Machine-learning estimates, not calculations

| compound | system | method | remark | result |
|---|---|---|---|---|
| silicon | nearest-neighbour configuration of a single H interstitial and Mn substituting for Si | ML-estimated HSE06 | shallow levels aren't counted | transition level below conduction band (0/-1) 0.03 eV |
| α-Al2O3 | substitutional P on the O site and the O vacancy on neighbouring sites | ML-predicted HSE06 | shallow levels aren't counted | ε(+5/+4) measured down from the conduction band edge 7.16 eV |